* monoclinic BiTaS4 [C2/m]: ML-r²SCAN+rVV10 shear elastic modulus 21.7 GPa
* hexagonal LiMg6B2 [P-6m2]: ML-DFT (r2SCAN) bulk modulus B_0 48.4 GPa
* monoclinic FrCu2H3Sb2O8F2 (001) surface [C2/m]: ML-DFT (r2SCAN) ionization energy 5.42 eV
* rhombohedral Mg6Zn2HgTe9 [R-3m]: ML-hybrid DFT (HSE06) estimated E_gap 0.89 eV
* a-Si-Mg-Sc-O-N (cation ratio Si:Mg:Sc = 49:39:12, N/(N+O) = 0.32): an ML model of a learned potential density 2.91 g/cm^3
* tetragonal Zr2Cu2Ca [P42/mnm]: ML-DFT (r2SCAN) estimated E_gap 0.00 eV
* a-Y-Si-O-N (cation ratio Y:Si = 63:37, N/(N+O) = 0.37): ML-r²SCAN+rVV10 (remark: a learned potential made the glass) formation energy relative to the pure elements -2.81 eV atom⁻¹
* cubic LiSr2IO6 [Fm-3m]: ML-hybrid DFT (HSE06) estimated E_gap 4.46 eV
* orthorhombic ScPdZn2 (112) surface [Cmcm]: ML-DFT (r2SCAN) work function 4.05 eV
* monoclinic CsSb [P21/c], Mo dopant on a Sb site (Mo_Sb): ML-hybrid DFT (HSE06) (remark: further charges may be stable) (−/0) charge transition level above the VBM 1.07 eV
* Y2TaTiIn2 [P-4m2]: ML-DFT (r2SCAN) bulk modulus B_0 81 GPa
* trigonal Rb3NaZn2Sn2F12 [P-3m1]: ML-hybrid DFT (HSE06) estimated E_gap 4.72 eV
* Al(111) on BaO(001) (rock salt structure): ML-r²SCAN+rVV10 with HSE06 band edges Schottky barrier height for electrons 0.36 eV
* amorphous hafnium silicate with a crystalline HfTiN2 metal gate, interfacial oxygen 4.5 nm⁻²: ML-DFT (r2SCAN) (remark: a learned potential made the glass) W_sep (unrelaxed) 3.51 J/m²
* monoclinic LiBeAlSi3As6 [Pm], temperature: 300: ML-DFT (r2SCAN) direction-averaged phonon thermal conductivity of the isotopically pure crystal at 300 K from the Boltzmann transport equation with r2SCAN 24.7 W/(m·K)
* amorphous Si61Al31Y8 oxide: ML-DFT (r2SCAN) (remark: a learned potential made the glass) energy of formation (E_form) -3.04 eV atom⁻¹